Estimates, from a fitted model

# ML-estimated volume per atom V₀ [Å³ per atom]; ML-estimated Debye temperature Θ_D [K]
TlSbAs2Se6 | 27 156
FeVH5SiO8 | 9.4 535
Tl2Sn3SeI18 | 43 102
Au<sub>4</sub>Ta<sub>3</sub>Tl<sub>2</sub> (Pmmn, No. 59) | 18.4 166
Cd2O4Pt | 12.4 313
FeSb<sub>5</sub>Te<sub>3</sub>InSe<sub>7</sub> | 27 190
Li1.96Yb0.04IrSi3 | 14.2 430
Co<sub>3</sub>LaB<sub>2</sub> | 11.8 558
HfP<sub>2</sub>S<sub>6</sub>F<sub>2</sub> | 23 204
PdAg<sub>2</sub>Br<sub>4</sub> | 27 122
TmMoO<sub>4</sub>Br<sub>0.6</sub>Cl<sub>0.4</sub> (C2/m, No. 12) | 16.8 282
Al<sub>2</sub>GeP<sub>2</sub>S<sub>11</sub>Sn | 24 246
WNa<sub>3</sub>O<sub>4</sub>F | 14.6 324
In<sub>4</sub>H<sub>7</sub>IBrNO<sub>2</sub> | 17.0 177
F<sub>7</sub>InNa<sub>2</sub>Ni | 13.1 360
Fe<sub>8</sub>Be<sub>3</sub>SiO<sub>16</sub> | 9.9 616
Ba2Mn4S3O15 | 13.1 379
W<sub>3</sub>Lu<sub>2</sub>Sr<sub>6</sub>O<sub>18</sub> | 13.5 390
Ba2HfZrN4 | 17.8 307
ClF5 | 15.0 184
GdCsO<sub>2</sub> | 19.4 282
BH<sub>9</sub>C<sub>5</sub>NCl<sub>3</sub> (Pnma, No. 62) | 11.8 234
Bi<sub>3</sub>NaC<sub>2</sub>Br<sub>2</sub> | 27 134
Cu<sub>3</sub>Rb<sub>4</sub>P<sub>3</sub>S<sub>12</sub> | 26 199
LiWO<sub>6</sub>P | 11.5 437
AlO<sub>4</sub>RbSi | 15.1 445
O(CH<sub>3</sub>)<sub>4</sub>CdBr<sub>3</sub> (P6<sub>3</sub>/m, No. 176) | 12.6 195
LaSbSe | 28 246
Cu<sub>2</sub>V<sub>3</sub>Mg<sub>2</sub>CsO<sub>12</sub> | 13.4 411
MgMo3V2O14 | 14.5 374
Sr2GeO4 | 15.0 401
CdAu<sub>2</sub> | 17.8 166